Predictions of a model fitted to DFT for known or invented materials

Q: What does ML-r²SCAN+rVV10 with HSE06 band edges give for strontium sulfide (100) deposited on tantalum(V) nitride (001)?
A: The valence band step from the substrate to the film is -0.42 eV.

Q: What does ML-r²SCAN+rVV10 with HSE06 band edges give for monolayer MoSSe (S side down) on MoSi2(110) (remark: this method failed a lab check)?
A: The n-type Schottky barrier is 0.38 eV.

Q: What does ML-HSE give for a S-on-Rh antisite (S$_{Rh}$) in TaRhS$_4$ (tantalum rhodium sulfide) (Cmm2, No. 35) (remark: further charges may be stable)?
A: The (0/−1) charge transition level above the VBM is 0.65 eV.

Task: estimate the ML-r²SCAN result for LiNiPtSb (P4/nmm).
Answer: plasma frequency 5.62 eV

Task: estimate the ML-r²SCAN+rVV10 result for a (131) slab of ThGe (thorium germanide) (Cmcm, No. 63).
Answer: work function 3.20 eV

Task: estimate the ML-HSE06+SOC result for Al$_{0.25}$Ga$_{0.75}$As/aluminum arsenide, coherently strained to (110)-oriented Ge (remark: this method failed a lab check).
Answer: valence band step from the second layer to the first layer 0.45 eV

Q: What does ML-r²SCAN+rVV10 give for Zr$_2$Se(010) grown on silver indium telluride (110) (remark: this method failed a lab check)?
A: The work per unit area to separate the interface into two free surfaces is 1.83 J m⁻².

Task: estimate the ML-r²SCAN result for Ge2OsO5 (Pnma).
Answer: estimated energy band gap 0.51 eV

Task: estimate the ML-r²SCAN result for amorphous Se$_{45}$Te$_{41}$In$_{14}$ (remark: a learned potential made the glass).
Answer: total dielectric constant (electronic + ionic) 26.4

Task: estimate the ML-r²SCAN result for La$_2$Ta$_4$InH$_5$ (lanthanum tantalum indium hydride) (P2/c, No. 13).
Answer: plasma frequency 2.87 eV

Task: estimate the ML-r²SCAN+rVV10 result for the (041) surface of Ho2Ca (Cmcm).
Answer: work function 3.07 eV

Q: What does ML-r²SCAN give for a Ru$_3$Pd electrode on a-ZrO$_2$ (remark: a learned potential made the glass)?
A: The rigid work of separation is 1.66 J m⁻².

Task: estimate the ML-r²SCAN result for RbGdPdO$_3$ (rubidium gadolinium palladium oxide) (C2/m, No. 12).
Answer: estimated energy band gap 0.90 eV

Q: What does ML-r²SCAN give for amorphous ZrO$_2$-HfO$_2$-La$_2$O$_3$ (20.7 mol% HfO$_2$ and 8.7 mol% La$_2$O$_3$, balance ZrO$_2$) (remark: a learned potential made the glass)?
A: The total dielectric constant (electronic + ionic) is 23.4.

Q: What does ML-r²SCAN+rVV10 give for monolayer HfS2 on Sc(0001)?
A: The unrelaxed W$_{sep}$ is 2.69 J m⁻².

Task: estimate the ML-HSE06+D3 result for a neutral Te vacancy in K3Ge10Sb3Te18 (C2/c) (Te-rich).
Answer: formation enthalpy 1.38 eV

Q: What does ML-GW (G₀W₀@r²SCAN) give for CsPa$_3$O$_2$N$_4$ (C2/m, No. 12)?
A: The estimated energy band gap is 2.87 eV.

Q: What does ML-HSE give for CuMgO2 (C2/m, monoclinic)?
A: The ε$_∞$ is 4.13.

Q: What does ML-r²SCAN+rVV10 give for YAuI6 (Pnna)?
A: The average electron effective mass is 0.96 m0.

Q: What does ML-HSE give for Li$_3$Cu$_5$IrRh$_5$O$_{16}$ (P1, No. 1)?
A: The ε$_∞$ is 6.63.

Task: estimate the ML-r²SCAN result for Fe$_9$RuGe$_2$ (iron ruthenium germanide) (P4/mmm, No. 123).
Answer: ΔE$_f$ -0.03 eV/atom

Q: What does ML-r²SCAN+rVV10 give for a (010) slab of SnTe$_4$ (tin telluride) (Pmna, No. 53)?
A: The work function is 4.63 eV.

Task: estimate the ML-r²SCAN+rVV10 with HSE06 band edges result for Fm-3m RbI(100) on Fm-3m Mg2Si(111).
Answer: valence band step from the substrate to the film -3.57 eV

Task: estimate the ML-HSE06+SOC result for ZnS0.625Se0.125Te0.25/AlP on GaP(001) (remark: this method failed a lab check).
Answer: conduction band step from the first layer to the second layer -0.43 eV

Q: What does ML-r²SCAN give for MgZr3Tl2Cu3Pt (Cmcm)?
A: The estimated energy band gap is 0.00 eV.

Task: estimate the ML-r²SCAN+U result for TiTaO$_3$N (C2/m, No. 12).
Answer: ε$_∞$ 6.24

Task: estimate the ML-HSE06+SOC result for Zn$_{0.4375}$Mg$_{0.5625}$Te/CdS$_{0.1875}$Se$_{0.3125}$Te$_{0.5}$, coherently strained to (001)-oriented GaSb (remark: this method failed a lab check).
Answer: conduction band step from the first layer to the second layer -1.26 eV

Q: What does ML-r²SCAN+rVV10 give for a (0001) slab of MnSbPt (P-3m1, No. 164)?
A: The surface formation energy is 0.94 J m⁻².

Task: estimate the ML-r²SCAN with HSE06's shift result for amorphous Zr$_{39}$S$_{31}$Te$_{30}$ (remark: a learned potential made the glass; this method failed a lab check).
Answer: estimated Tauc gap 1.72 eV

Q: What does ML-r²SCAN+rVV10 with HSE06 band edges give for lead(111) in contact with zinc tungstate (010)?
A: The n-type Schottky barrier is 0.48 eV.

Task: estimate the ML-HSE result for K2Cu4O(SO4)4 (P-421c).
Answer: ΔE$_f$ -1.32 eV/atom

Q: What does ML-r²SCAN+rVV10 give for rhodium(111) in contact with TaN-terminated ditantalum nitride (−12−11) (remark: this method failed a lab check)?
A: The reversible work per unit area to separate the interface into two free surfaces is 5.09 J m⁻².